Formula, Space group, Theory, Centroid of the phonon DOS [cm^-1]
PtBiSr₂O₆, C2/m, ML-r2SCAN meta-GGA, 292
SrNaAs₂, P2₁, ML-r2SCAN+rVV10, 133
Bi₂NdO₄Cl, P4/mmm, ML-r2SCAN meta-GGA, 250
ScTe2Si2, P1, ML-r2SCAN meta-GGA, 188
CoSi₄, P3̄m1, ML-r2SCAN meta-GGA, 303
ZnCa₂Ge₂O₇, P1, ML-r2SCAN meta-GGA, 358
Pt₆Ga₇Zr₇Hf₃, P4/mmm, ML-r2SCAN meta-GGA, 145
calcium fluoride (CaF₂), Pnnm, ML-r2SCAN+rVV10, 251
VMg₂BaSeS₃, P1, ML-r2SCAN meta-GGA, 197
tantala (Ta₂O₅), Pmmn, ML-r2SCAN meta-GGA, 373
TaZr₅Sb₂, I4/mcm, ML-r2SCAN meta-GGA, 140
K4Ni2Sn2Mo5O22, Pm, ML-r2SCAN+U, 344
V7PO8F24, P-1, ML-r2SCAN+rVV10, 375
CdCs₂F₂Cl₂, I4/mmm, ML-r2SCAN+rVV10, 138
GaLuK₂Se₄, I4/mmm, ML-r2SCAN+rVV10, 129
Sr₃As₂S₈, R3̄c, ML-r2SCAN+rVV10, 196
PtMn₃S₈, R3̄m, ML-r2SCAN+rVV10, 245
Fe₂Mg₃O₇, Cmc2₁, ML-r2SCAN+U, 370
ZnNa₃H₇, P4₂/mnm, ML-r2SCAN meta-GGA, 674
Mo₃Ti₃ScAs₈, R3̄, ML-r2SCAN meta-GGA, 191
DyLiO₂, P2₁/c, ML-r2SCAN meta-GGA, 335
Mg2O(PO4), C2/c, ML-r2SCAN+U, 477
ordered CoGa₀.₅Al₀.₅SeS, C2, ML-r2SCAN meta-GGA, 207
ordered Mg₀.₅Hg₀.₅SiAs₂, I4̄, ML-r2SCAN meta-GGA, 206
Ti₇MnSr₇PbO₂₄, Imm2, ML-r2SCAN+U, 316
Al2(SeO4)3, R3m, ML-r2SCAN meta-GGA, 449
Y₂S₂O₇, P31m, ML-r2SCAN+U, 411
antimony sulfide (Sb₂S₃), Pnma, ML-r2SCAN+rVV10, 171
InSnO₄B, Pnma, ML-r2SCAN meta-GGA, 446
MoTi₃YSm₃O₁₄, P1̄, ML-r2SCAN meta-GGA, 346
CdCaBaSb₂, Cmc2₁, ML-r2SCAN+rVV10, 108
GaCoO₃, R3̄, ML-r2SCAN+U, 432